Surrogate-model predictions

tetragonal MgF2 (100) with a CsCl-type NdCd (110) overlayer was studied in ML-estimated r²SCAN+rVV10 (remark: this method failed a lab check: work of separation), where its work of separation per unit area equals 0.67 J m-2.
Within ML-estimated r²SCAN+rVV10, brownmillerite-type Ca2Al2O5 (010) with a tetragonal Nb5Ge3 (110) overlayer (remark: this method failed a lab check: work of separation) is found to have a work of separation per unit area of 2.29 J m-2.
zinc-blende AlSb (110) with a monoclinic CoGe (001) overlayer was studied in ML-estimated r²SCAN+rVV10 (remark: this method failed a lab check: work of separation), where its work of separation per unit area equals 2.14 J m-2.
Within ML-estimated r²SCAN+rVV10, chalcopyrite CuAlTe2 (001) with a cubic MgPd (100) overlayer (remark: this method failed a lab check: work of separation) is found to have a work of separation per unit area of 1.91 J m-2.